Within ML-r2SCAN+rVV10, the Cu3Au(111)/ML WSe2 junction is found to have a Wad (unrelaxed) of 0.7 J m-2.